Crystal  Theory  Remark  Formation energy [eV/atom]
glassy La–Hf–Lu–Y–O–N (13 at.% La, 10.9 at.% Hf, 10.9 at.% Lu, 8.7 at.% Y, 28.3 at.% O and 28.3 at.% N)  ML-r2SCAN+rVV10  a learned potential made the glass  -2.6
glassy Zr–La–O–N (21.8 at.% Zr, 15.2 at.% La, 56.1 at.% O and 6.9 at.% N)  ML-r2SCAN+rVV10  a learned potential made the glass  -3.5
glassy Si–Y–Sr–O–N (29.4 at.% Si, 9.7 at.% Y, 1.2 at.% Sr, 29.8 at.% O and 29.8 at.% N)  ML-r2SCAN+rVV10  a learned potential made the glass  -2.2
amorphous Zr52B48  ML-DFT-r2SCAN  a learned potential made the glass  -0.4
glassy SiCN:H (40 at.% Si, 26 at.% C, 9 at.% N and 25 at.% H, 2.098 g/cm3)  ML-r2SCAN+rVV10  a learned potential made the glass  -0.1
amorphous As29Ge7Se40Te24  ML-r2SCAN+rVV10  a learned potential made the glass  0.0
glassy GeTeSe (atomic ratio Ge:Te:Se = 22:56:22)  ML-r2SCAN+rVV10  a learned potential made the glass  0.0
glassy Si–Mg–B–O–N (31.9 at.% Si, 4.8 at.% Mg, 3.6 at.% B, 31 at.% O and 28.6 at.% N)  ML-r2SCAN+rVV10  a learned potential made the glass  -1.9
glassy Al–Te–Zn–O (21.3 at.% Al, 12 at.% Te, 5.4 at.% Zn and 61.3 at.% O)  ML-r2SCAN+rVV10  a learned potential made the glass  -2.3
glassy Sn–Ba–O (30.8 at.% Sn, 3.8 at.% Ba and 65.4 at.% O)  ML-r2SCAN+rVV10  a learned potential made the glass  -1.8
glassy Sn–Hf–In–O (17.4 at.% Sn, 11.6 at.% Hf, 5.1 at.% In and 65.8 at.% O)  ML-r2SCAN+rVV10  a learned potential made the glass  -2.4
glassy B–Hf–O (23.5 at.% B, 13.8 at.% Hf and 62.8 at.% O)  ML-r2SCAN+rVV10  a learned potential made the glass  -3.0
amorphous Hf38Zr32La23Mg7 oxynitride with 40% N  ML-r2SCAN+rVV10  a learned potential made the glass  -2.8
glassy TaTeSeS (atomic ratio Ta:Te:Se:S = 39:9:48:4)  ML-r2SCAN+rVV10  a learned potential made the glass  -0.7
glassy Si–Al–O–N (27.8 at.% Si, 13.7 at.% Al, 22.8 at.% O and 35.6 at.% N)  ML-r2SCAN+rVV10  a learned potential made the glass  -1.8
glassy Al–Ba–Si–O–N (22.2 at.% Al, 10.3 at.% Ba, 10.3 at.% Si, 43.5 at.% O and 13.7 at.% N)  ML-r2SCAN+rVV10  a learned potential made the glass  -2.7